Calculated results with some random noise added

crystal; symmetry; system; functional; remark; result
diamond; -; Mg on the C sublattice paired with the Si_C substitutional defect at nearest-neighbour distance; approximate HSE06; -; fixed-charge binding energy (q = 0) 2.91 eV
cubic GaP; -; single Cd atom replacing Ga as a nearest neighbour of the Ga vacancy; approximate HSE06; "Cd_Ga–v_Ga(0) can rearrange into a lower defect; the host may rearrange around Cd_Ga–v_Ga(0); Cd_Ga–v_Ga can rearrange into a lower defect; v_Ga can rearrange into a lower defect"; neutral complex dissociation energy 1.84 eV
wurtzite GaN; -; P_N-Li_i complex; approximate HSE06; -; binding energy evaluated at the valence band's top 0.23 eV
4H-SiC; -; Si_C-V_C pair; approximate HSE06; Si_C–v_C can rearrange into a lower defect; E_B (neutral) 1.33 eV
bixbyite Sc2O3; -; Zr on Sc's site next to a vacancy of O; approximate HSE06; -; defect-pair binding energy for Zr_Sc(+1) + v_O(+1) → Zr_Sc–v_O(+2) -0.45 eV
quartz-type GeO2; -; 1NN complex of a single Y atom replacing Ge with one Si atom in place of a host Ge atom; approximate HSE06; "Si_Ge–Y_Ge can rearrange into a lower defect; the host may rearrange around Si_Ge–Y_Ge(+2); Y_Ge can rearrange into a lower defect; the host may rearrange around Y_Ge(+2); a lower state of Y_Ge(+2) may be missing"; binding energy (positive if they attract) (Si_Ge(0) + Y_Ge(+2) → Si_Ge–Y_Ge(+2)) 0.26 eV
2H-AlN; -; nearest-neighbour configuration of Ga at a site normally held by Al and the Be-on-Al substitution; approximate HSE06; -; binding energy (Fermi level at the valence band's top) 0.13 eV
alpha-quartz SiO2; -; first-neighbour pair formed by one C atom in place of a host Si atom and a single N atom replacing O; approximate HSE06; C_Si–N_O(+2) has rearranged away from the named sites; reaction energy gain for C_Si(+1) + N_O(+1) → C_Si–N_O(+2) 2.02 eV
HfZrO4; Pc; complex of Mg substituting for Hf and a Si atom occupying a Hf site, an ordered alloy; approximate HSE06; the host may rearrange around Mg_Hf–Si_Hf(0); binding energy (positive if they attract) (Mg_Hf(-1) + Si_Hf(+1) → Mg_Hf–Si_Hf(0)) 1.92 eV
monoclinic HfO2; -; C on the O sublattice next to the F_O substitutional defect; approximate HSE06; -; complex binding energy for total charge +4 -0.61 eV
diamond cubic Si; -; missing Si atom paired with a V_Si vacancy; approximate HSE06; -; pair binding energy for a Fermi level at the valence band's top 2.1 eV
cubic BAs; F-43m; Si-on-As substitution with the As vacancy as its nearest neighbour; approximate HSE06; "Si_As–v_As(0) can rearrange into a lower defect; v_As(0) can rearrange into a lower defect"; binding energy (positive if they attract) (Fermi level at mid-gap) 0.66 eV
monoclinic ZrO2; -; complex of a C_O substitution and Ti replacing a Zr atom; approximate HSE06; "the host may rearrange around C_O–Ti_Zr(+6); C_O–Ti_Zr(+6) may not be converged; C_O(+6) may not be converged; the host may rearrange around Ti_Zr(+2)"; binding energy (positive if they attract) (Fermi level at the host's own trapped hole's level) 0.38 eV
theta-Al2O3; C2/m; Ga on Al's site next to a vacancy of Al; approximate HSE06; -; charge-conserving binding energy for Ga_Al(0) + v_Al(-1) → Ga_Al–v_Al(-1) 0.18 eV
β-Ga2O3; -; Ge on Ga's site next to N on O's site; approximate HSE06; the host may rearrange around Ge_Ga–N_O(+3); complex binding energy, Ge_Ga(+1) + N_O(+2) → Ge_Ga–N_O(+3) -0.86 eV
zircon-type HfSiO4; -; N on O's site next to a vacancy of O; approximate HSE06; "the host may rearrange around N_O–v_O(+6); N_O–v_O(+6) may not be converged"; binding energy associated with N_O(+4) + v_O(+2) → N_O–v_O(+6) -1.26 eV
h-BN; P63/mmc; Mg occupying one B site and a vacancy on the B sublattice side by side; approximate HSE06; "Mg_B–v_B(0) can rearrange into a lower defect; Mg_B–v_B(0) has rearranged away from the named sites; Mg_B–v_B can rearrange into a lower defect; v_B can rearrange into a lower defect"; binding energy in the neutral charge state 3.51 eV
zircon, ZrSiO4; -; F on O's site next to Y on Zr's site; approximate HSE06; -; defect-pair binding energy for F_O(+1) + Y_Zr(-1) → F_O–Y_Zr(0) 0.54 eV
β-Si3N4; P63/m; B on Si's site next to Hf on Si's site; approximate HSE06; -; binding energy (positive if they attract) (B_Si(0) + Hf_Si(0) → B_Si–Hf_Si(0)) 0.84 eV
bixbyite Y2O3; -; Zr on Y's site next to Zr on Y's site; approximate HSE06; -; neutral binding energy 0.3 eV
wurtzite ZnO; -; Cu on Zn's site next to interstitial Zn; approximate HSE06; -; complex binding energy with E_F at mid-gap 1.1 eV
zinc-blende GaSb; -; V_Sb defect directly beside the Te-on-Sb substitution; approximate HSE06; "Te_Sb–v_Sb can rearrange into a lower defect; v_Sb(-1) can rearrange into a lower defect; v_Sb can rearrange into a lower defect"; equilibrium binding energy at the conduction band's bottom 0.92 eV
hexagonal La2O3; -; substitutional F on the O site with Sr on the La sublattice as its nearest neighbour; approximate HSE06; the host may rearrange around Sr_La(+1); complex binding energy with E_F at the host's own trapped hole's level 0.19 eV
tetragonal SrTiO3; I4/mcm; first-neighbour pair formed by a vacant Sr site and substitutional Al on the Ti site; approximate HSE06; "sensitive to the host's soft mode; the perfect host can distort, which the reference lacks"; complex binding energy with E_F at mid-gap 0.1 eV